Provenance: each value below was estimated by a machine-learned model emulating the named method, and none was calculated or measured. Some random noise has been added.

Estimated relaxed separation energy per unit area for an interface holding oxygen impurities at 1.1e15 cm⁻² between Pd (001) and O-terminated PtCoO2 (0001) (remark: not checked against measurements) (surrogate DFT-r2SCAN): about 0.2 J m⁻².
Evaluating the relaxed separation energy per unit area for Nb2O5 (110) covered first with 12.2 boron atoms per square nanometre and then with Ni (001) (remark: this method failed a lab check: a work of adhesion's change between two substrates) with surrogate r2SCAN+rVV10 gives 2.3 J m⁻².
Within surrogate r2SCAN+rVV10, the relaxed separation work (lower of the values for leaving the impurity on the film or on the substrate) for a layer of In (101) on a substrate of RuSi (110) with 3.7 atoms of nitrogen per square nanometre sandwiched between them (remark: this method has passed no lab check, and failed one on pairs that react) comes to about 1.6 J m⁻².
This section concerns the K (110)/GaN (10-10) junction incorporating an amount of carbon equivalent to 3/4 ML (remark: not checked against measurements), whose relaxed work of separation in surrogate DFT-r2SCAN is 0.7 J m⁻².
Within surrogate r2SCAN+rVV10, the relaxed work of separation (cost per unit area of detaching the film, with the impurity on the more favourable face) for an interface holding nitrogen at a dose of 1.2e15 cm^-2 between Ag (111) and WSi2 (001) (remark: this method has passed no lab check, and failed one on pairs that react) comes to 1.2 J m⁻².
Evaluating the relaxed work of separation (cost per unit area of detaching the film, with the impurity on the more favourable face) for In (101) on LiF (110) with silicon at 0.50 monolayer coverage trapped beneath the film (remark: not checked against measurements) with surrogate DFT-r2SCAN gives 0.30 J m⁻².
For the W (110)/polar orthorhombic hafnia-structured HfO2 (210) interface after the addition of chlorine impurities at 3.5e14 cm⁻² (remark: not checked against measurements), we find the surrogate DFT-r2SCAN work of adhesion (energy per area to part the interface into relaxed surfaces, leaving the impurity where the energy is lower) to be 0.0 J m⁻².
